# Output of a DFT surrogate for possibly hypothetical materials

When PdPt3Sc4O14 (space group C2/m) is calculated with ML-r²SCAN, the optical dielectric constant calculated with r2SCAN is 7.31.
When MoNi14Sc4Si4 (space group Pmma) is calculated with ML-r²SCAN, the estimated band gap is 0.00 eV.
When CoGa2PtTe6 (space group R3) is calculated with ML-PBEsol + spin-orbit coupling, the resistivity ρ at 300 K is 85 uOhm cm.
We ran ML-r²SCAN on Ga and Ti on each other's sites in Ti8AlGa3CN3 (space group C2) (charge: 0) and found that its antisite pair formation energy (nearby sites) is 3.32 eV.
We ran ML-r2SCAN with HSE06 band edges on the Na_Rb defect in Ho2NaO4Rb (space group P-6m2) (defect formation energy minimized over growth conditions) (remark: further charges may be stable) and found that its formation energy (E_F = E_g/2) is 0.28 eV.
When a-(SiO2)0.723(B2O3)0.205(CaO)0.072 is calculated with ML-r2SCAN+rVV10 (remark: a learned potential made the glass), the Young's modulus is 49.0 GPa.
We ran an ML model of a dielectric-dependent hybrid + spin-orbit coupling on a β-Al1.25In0.5Ga0.25O3/β-(Al0.625Ga0.375)2O3 heterostructure, pseudomorphic on β-Al0.75In0.25GaO3(−201) (remark: this method failed a lab check) and found that its electron barrier from β-Al1.25In0.5Ga0.25O3 into β-Al1.25Ga0.75O3 is 0.37 eV.
We ran ML-r2SCAN+rVV10 on BGe5Te3V (space group Pmm2) and found that its estimated band gap is 0.00 eV.
We ran ML-r2SCAN+rVV10 on cubic CoAl2O4(100) covered by cubic Ti2C(100) (remark: this method failed a lab check) and found that its work of separation W_sep is 3.37 J/m2.
We ran ML-r²SCAN on RhSn2 on Si(100), with segregated Ge and found that its interfacial energy is 0.76 J/m2.
When LaGa0.25Y0.75O3/AgNb0.75Sb0.25O3 on SrTiO3(001) is calculated with an ML model of a dielectric-dependent hybrid + spin-orbit coupling (remark: this method failed a lab check), the electron barrier from LaGa0.25Y0.75O3 into AgNb0.75Sb0.25O3 is -3.52 eV.
We ran ML-r²SCAN on Mn4Fe8Ni5Sb2PtRh8 (space group Cm) and found that its plasma frequency is 3.34 eV.